Estimates for ideal, clean interfaces

P-6m2 TaN(10-11) on Fd-3m Co3O4(110) by ML-estimated r²SCAN+rVV10 (remark: this method failed a lab check: work of separation) -> work of separation 4.18 J m⁻²
tetragonal MgTa$_2$O$_6$(100) with a tetragonal Ti$_5$Si$_4$(001) overlayer by ML-estimated r²SCAN+rVV10 (remark: this method failed a lab check: work of separation) -> work of separation 1.94 J m⁻²
tetragonal Nb$_3$Si$_2$(110) with a cubic SrMg(110) overlayer by ML-estimated r²SCAN+rVV10 -> work of separation 2.37 J m⁻²
rhombohedral Ba$_2$NF(10$\bar{1}$4) with a cubic Au(100) overlayer by ML-estimated r²SCAN+rVV10 (remark: this method failed a lab check: work of separation) -> work of separation 1.37 J m⁻²
hexagonal MoTe$_2$(0001) with a hexagonal Ru(0001) overlayer by ML-estimated r²SCAN+rVV10 (remark: this method failed a lab check: work of separation) -> work of separation 1.59 J m⁻²
cubic CdF$_2$(110) with a cubic PrCd(100) overlayer by ML-estimated r²SCAN+rVV10 (remark: this method failed a lab check: work of separation) -> work of separation 2.6 J m⁻²
tetragonal Gd$_2$BiO$_2$(101) with a hexagonal YGa$_2$(0001) overlayer by ML-estimated r²SCAN+rVV10 -> work of separation 2.28 J m⁻²
tetragonal Cu$_2$CdSiTe$_4$(103) with a tetragonal CuMnAs(001) overlayer by ML-estimated r²SCAN+rVV10 (remark: this method failed a lab check: work of separation) -> work of separation 1.69 J m⁻²
orthorhombic NiSi(111) with a tetragonal SrGa$_4$(112) overlayer by ML-estimated r²SCAN+rVV10 -> work of separation 2.23 J m⁻²
Fm-3m YB12(100) on Fm-3m Al(100) by ML-estimated r²SCAN+rVV10 -> work of separation 3 J m⁻²
hexagonal Hf(10$\bar{1}$1) with a cubic TiTc(100) overlayer by ML-estimated r²SCAN+rVV10 -> work of separation 5.77 J m⁻²
cubic ScF$_3$(110) with an orthorhombic P$_2$O$_5$(100) overlayer by ML-estimated r²SCAN+rVV10 -> work of separation 0.47 J m⁻²
orthorhombic Rb$_2$P$_3$(111) with a tetragonal NbIr(110) overlayer by ML-estimated r²SCAN+rVV10 (remark: this method failed a lab check: work of separation) -> work of separation 1.94 J m⁻²
tetragonal TiAl(101) with a cubic ScS(100) overlayer by ML-estimated r²SCAN+rVV10 -> work of separation 1.68 J m⁻²
rhombohedral PdCoO$_2$(01$\bar{1}$5) with a hexagonal Zr$_3$Al$_3$C$_5$(0001) overlayer by ML-estimated r²SCAN+rVV10 -> work of separation 3.57 J m⁻²
Zr(0001) on BaO-ended BaSnO3(001) (cubic perovskite structure) by ML-estimated r²SCAN+rVV10 (remark: this method failed a lab check: a work of adhesion's change between two substrates) -> work of separation 1.56 J m⁻²
Fm-3m Ir(100) on P4/mbm YB4(100) by ML-estimated r²SCAN+rVV10 -> work of separation 3.85 J m⁻²
cubic PbS(100) with a cubic Pb(111) overlayer by ML-estimated r²SCAN+rVV10 (remark: this method failed a lab check: work of separation) -> work of separation 0.58 J m⁻²
I4/mcm W2B(101) on Fm-3m TaC(100) by ML-estimated r²SCAN+rVV10 -> work of separation 3.68 J m⁻²
cubic ZrN(100) with a trigonal Ta$_2$C(0001) overlayer by ML-estimated r²SCAN+rVV10 -> work of separation 2.68 J m⁻²
P63/mmc Co(10-10) on Pm-3m LaZn(110) by ML-estimated r²SCAN+rVV10 -> work of separation 3.22 J m⁻²
GaSe(0001) [P6$_3$/mmc] with a rhombohedral YOF(01$\bar{1}$2) overlayer by ML-estimated r²SCAN+rVV10 -> work of separation 0.42 J m⁻²
Nb$_2$O$_5$(100)–Pb(001) interface by ML-estimated r²SCAN+rVV10 (remark: this method failed a lab check: a work of adhesion's change between two substrates) -> work of separation 0.46 J m⁻²
orthorhombic PtF$_4$(100) with a cubic Rh(110) overlayer by ML-estimated r²SCAN+rVV10 (remark: this method failed a lab check: work of separation) -> work of separation 1.85 J m⁻²